Estimated by a model fitted to DFT

I4/mmm MoSi2 (110)/R-3m CdCl2 (0001) stack by ML-r2SCAN+rVV10 (remark: this method failed a lab check: work of separation) -> ideal work of separation 0.4 J/m^2
Rh (001) coating on WB (110) by ML-r2SCAN+rVV10 (remark: this method has passed no lab check, and failed one on pairs that react) -> ideal work of separation 4.9 J/m^2
P6/mmm YCo5 (10-10)/Im-3m V (100) stack by ML-r2SCAN+rVV10 -> ideal work of separation 5.3 J/m^2
I4/mmm La2BiO2 (101)/Fm-3m K2S (110) stack by ML-r2SCAN+rVV10 (remark: this method failed a lab check: work of separation) -> ideal work of separation 0.7 J/m^2
P42/mnm TaO2 (110)/I41/amd ZrSiO4 (110) stack by ML-r2SCAN+rVV10 (remark: this method failed a lab check: work of separation) -> ideal work of separation 1.2 J/m^2
P21/m ZrTe3(001) on Pm-3m ScRh3(100) by ML-r2SCAN+rVV10 -> ideal work of separation 2.2 J/m^2
F-43m CuBr (110)/P-42m AgIn5Se8 (001) stack by ML-r2SCAN+rVV10 -> ideal work of separation 0.2 J/m^2
P63/mmc Ti2InN (0001)/Im-3m Na (111) stack by ML-r2SCAN+rVV10 -> ideal work of separation 1.6 J/m^2
Pm-3n Mo3Si (111)/Pbcn Mo2C (101) stack by ML-r2SCAN+rVV10 -> ideal work of separation 5.1 J/m^2
I4/mmm TiAl3 (112)/Fd-3m LaRh2 (110) stack by ML-r2SCAN+rVV10 -> ideal work of separation 3.5 J/m^2
F-43m CdS (110)/Fddd Sc2Te3 (001) stack by ML-r2SCAN+rVV10 -> ideal work of separation 1 J/m^2
P63/mmc Cr2AlC (0001)/Pm-3m Pd3Sn (100) stack by ML-r2SCAN+rVV10 -> ideal work of separation 4.8 J/m^2
Pm-3m NbIr3 (110)/C2/m Hf2Te (001) stack by ML-r2SCAN+rVV10 -> ideal work of separation 3.3 J/m^2
Pm-3m BaMoO3(100) on I4/mcm Ta2Ni(101) by ML-r2SCAN+rVV10 -> ideal work of separation 3.3 J/m^2
P63/mmc MnSb (10-10)/Pm-3m AuZn (100) stack by ML-r2SCAN+rVV10 -> ideal work of separation 1.6 J/m^2
R-3m Ti5Al2C3 (0001)/I4/mmm MoSi2 (101) stack by ML-r2SCAN+rVV10 -> ideal work of separation 4.2 J/m^2